Formula & Space group & System & Theory & Remark & Result \\
\hline
Mg$_2$TeO$_5$ & C2/c & - & ML-r²SCAN & - & hole mass 3.9 m_e \\
PtBi2 on Ge(111) & - & - & ML-r2SCAN with HSE06 band edges & this method failed a lab check & electron barrier 0.68 eV \\
CuInZrSe$_2$S & P$\bar{3}$m1 & - & ML-HSE06 & - & predicted band gap 0.54 eV \\
Ta(110)/MoC(10$\bar{1}$0) (tungsten carbide type) stack & - & - & ML-r2SCAN+rVV10 & this method failed a lab check & work of separation 6.01 J/m² \\
Li2BaSiS4 & I-42m & - & ML-r²SCAN & - & mean lattice thermal conductivity with one isotope of each element at 300 K by the Boltzmann equation in r2SCAN 3.7 W/(m K) \\
Ag2ScInO4 & P-3m1 & (10-13) surface & ML-r²SCAN & - & surface energy 1.06 J/m2 \\
V$_3$Pt on top of β-Ga$_2$O$_3$(001) & - & - & ML-r²SCAN & - & interface energy 0.44 J/m² \\
Ca$_2$FeIr$_3$Ge$_4$ & P$\bar{4}$m2 & migration of the Ca vacancy, path: the easiest & ML-r2SCAN on a learned potential's paths & - & migration barrier 2.13 eV \\
amorphous Si46Mg30Sc18Sr6 oxynitride with 44% N & - & - & ML-r2SCAN with HSE06's shift & a learned potential made the glass; this method failed a lab check & predicted Tauc gap 4.44 eV \\
two-layer Nb$_2$AgTe$_4$ slab & - & - & ML-r2SCAN+rVV10 & this method failed a lab check & work of separation 0.449 J/m² \\
Mo$_2$Co$_3$Ga & P6$_3$/mmc & - & ML-r²SCAN & - & energy of formation -0.02 eV/atom \\
Lu$_2$Si$_2$O$_7$(110) covered by V$_2$AlC(0001) & - & - & ML-r2SCAN+rVV10 & this method failed a lab check & work of separation 1.72 J/m² \\
BaRuO3 & Pm-3m & (210) surface & ML-r²SCAN & - & work function 3.31 eV \\
amorphous Pb$_{39}$Ga$_{14}$Sb$_{47}$ (at.%) & - & - & ML-r2SCAN+rVV10 & a learned potential made the glass & density 7.28 g/cm³ \\
Mg2GeSiP4 & I-4 & (110) surface & an ML model of the study of adsorption in HSE06 (starting from r2SCAN's structures) & - & adsorption energy of CO by HSE06 -0.55 eV \\
amorphous Ta88Zn12 oxide & - & - & ML-r2SCAN+rVV10 & a learned potential made the glass & formation energy -2.93 eV/atom \\